ML-r2SCAN+rVV10 predicts that palladium(111) deposited on cesium hydride (100) (remark: this method failed a lab check) has a separation work of 1.22 J/m².
ML-r2SCAN+rVV10 predicts that I4/m CsAgO(110) on P42/nmc ZrO2(101) (remark: this method failed a lab check) has a separation work of 0.55 J/m².
ML-r2SCAN+rVV10 gives gallium antimonide (100) deposited on aluminum nitride (0001)A (remark: this method failed a lab check) a separation work of 2.51 J/m².
ML-r2SCAN+rVV10 gives hexagonal niobium nitride (10-10) deposited on FeCo(110) (remark: this method failed a lab check) a separation work of 3.24 J/m².